Subject: Ag2CdGe0.01Sn0.99S4 ML-estimated band gap energy
Hi, the value is 2.1 electron volts.